| Crystal | Symmetry | Functional | Result |
|---|---|---|---|
| Ti$_6$YAsP$_2$S$_2$ | C2/m, no. 12 | ML-r²SCAN | plasma frequency 2.35 eV |
| zirconium zinc ruthenium carbide (Zr$_{15}$Zn$_3$Ru$_4$C$_8$) | Pmma, no. 51 | ML-r²SCAN | plasma frequency 2.20 eV |
| zirconium iron phosphide (ZrFeP) | P$\bar{6}$2m, no. 189 | ML-r²SCAN | plasma frequency 1.88 eV |
| Na-Y-Hg compound Na$_2$Y$_2$Hg$_3$ | R$\bar{3}$m, no. 166 | ML-r2SCAN+rVV10 | plasma frequency 3.04 eV |
| Ba2La3Ni4 | P21/c | ML-r²SCAN | plasma frequency 1.75 eV |
| La-Y-Pd compound LaY$_2$Pd | Cmcm, no. 63 | ML-r²SCAN | plasma frequency 2.31 eV |
| La-Cu-Hg-Pd compound La$_2$CuHg$_{15}$Pd | C2/m, no. 12 | ML-r²SCAN | plasma frequency 3.74 eV |
| Y-Sr-Zn compound YSrZn$_4$ | P1, no. 1 | ML-r²SCAN | plasma frequency 3.35 eV |
| YRu4Pt5W11 | P42/mnm | an ML model of the bands' velocities (r2SCAN, with PBEsol's spin-orbit correction) | plasma energy in r2SCAN 2.77 eV |
| Hf-Zr compound Hf$_5$Zr | P$\bar{6}$2m, no. 189 | ML-r²SCAN | plasma frequency 3.76 eV |
| Rh$_6$Ru$_2$Os$_4$Cu$_3$Fe$_3$Ta$_6$ | P$\bar{4}$m2, no. 115 | ML-r²SCAN | plasma frequency 2.97 eV |
| Mg-Ti-Rh compound MgTi$_5$Rh$_6$ | Immm, no. 71 | ML-r²SCAN | plasma frequency 3.35 eV |
| Cu2Ag3SnBi3Se11 | R-3m | ML-r2SCAN+rVV10 | plasma frequency 2.24 eV |
| mercury palladium fluoride (HgPd$_4$F$_{12}$) | Cmmm, no. 65 | ML-r²SCAN | plasma frequency 1.71 eV |
| Ca-Pd-Au-Sn compound Ca$_2$Pd$_4$AuSn$_3$ | P$\bar{4}$m2, no. 115 | ML-r²SCAN | plasma frequency 4.86 eV |
| LaMg4Ni | Pmma | ML-r²SCAN | plasma frequency 3.19 eV |